Estimates from a network trained on simulations for possibly hypothetical materials.

Calculations on PtCoRuSi (space group F-43m, No. 216) with ML-r²SCAN yield a shear modulus of 75 GPa.
Calculations on YBiTaO6 (space group P-31c, No. 163) with ML-r²SCAN yield a bulk modulus of 142 GPa.
With ML-r²SCAN, we obtain for a Sm3AlO6(110) slab (space group Cmc21, No. 36) (from the bulk band edges) (remark: 4f levels left out) an ionization energy of 5.3 eV.
Calculations on a VN(100) contact to 1L-ZrS3 with ML-r2SCAN+rVV10 yield a unrelaxed work of separation of 0.7 J/m².
Calculations on Zr3TiSi (space group Cmcm, No. 63) with ML-r²SCAN yield a shear modulus of 58 GPa.
Calculations on a HgIn2O4(011) slab (space group P21/c, No. 14) (from the bulk band edges) with ML-r²SCAN yield an ionization energy of 6.5 eV.
With ML-r²SCAN, we obtain for crystalline Mg deposited on Al2O3 (remark: a learned potential made the glass) a unrelaxed work of separation of 1.8 J/m².
With an ML model of a dielectric-dependent hybrid+SOC, we obtain for the AgTa0.75Nb0.25O3–CaSnO3 heterointerface (substrate: PrScO3(001)) (remark: this method failed a lab check) an electron barrier from the first layer into the second of 0.5 eV.
With ML-r2SCAN with HSE06 band edges, we obtain for TiRu on Si(110), with segregated S (remark: this method failed a lab check) an electron barrier of 0.4 eV.
Calculations on a Ca5Ge3/N-terminated diamond(100) Schottky junction with ML-r²SCAN yield an interface energy of 2.1 J/m².
With ML-r²SCAN, we obtain for the dilute limit of Cu doping in face-centered cubic W a heat of solution from its element of 1.6 eV.
With ML-r2SCAN+rVV10 with HSE06 band edges, we obtain for Fm-3m YSe(100) on C2/c CaAl4O7(11-1) (remark: this method failed a lab check) an electron barrier of 1.0 eV.
Calculations on PdOsF6 (space group R-3, No. 148) with ML-r²SCAN yield a hole mass of 5 m_e.
Calculations on Nb3In10Cu2Ir8 (space group F-43m) with ML-r²SCAN yield a phonon-limited resistivity at 300 K of 97 μΩ cm.
With ML-HSE06, we obtain for a SrZn(CN2)2(101) slab (space group I41/acd, No. 142) (from the bulk band edges) an ionization energy of 6.3 eV.
With ML-r2SCAN+rVV10, we obtain for CsLa12HgN11 (space group C2/m, No. 12) a bulk modulus of 83 GPa.
With ML-r2SCAN with HSE06 band edges, we obtain for Mn_Ge in Ge3TiO8 (space group I-42m, No. 121) (growth conditions giving the lowest defect formation energy) (remark: further charges may be stable) a formation energy with Fermi level in mid gap of 0.8 eV.
Calculations on a-Sb27Te28Se45 with an ML model of a learned potential yield a density of 5.4 g/cm³.
Calculations on CdP2(100) [Pna21] on Cu2ZnGeTe4(001) [I-4] with ML-r2SCAN+rVV10 (remark: this method failed a lab check) yield a work of separation of 0.8 J/m².
With ML-r2SCAN+D3, we obtain for a-Ga17Ge23Sb5S55 (remark: a learned potential made the glass) an estimated gap without tail states of 1.9 eV.
With ML-r²SCAN, we obtain for Ag4Au2Bi3 (space group C2/m, No. 12) a plasma frequency of 5.0 eV.
With ML-r2SCAN+rVV10 with HSE06 band edges, we obtain for Pm-3n V3Sb(110) on Pnnm OsP2(101) (remark: this method failed a lab check) an electron barrier of 0.7 eV.
With ML-r2SCAN+rVV10, we obtain for Mg4Tl4Sn4HgS15 (space group C2/m) (remark: without LO-TO splitting) a top optical phonon of 380 cm-1.
With ML-r2SCAN+rVV10, we obtain for ZrTiO3 (space group Cc, No. 9) an estimated band gap of 0.2 eV.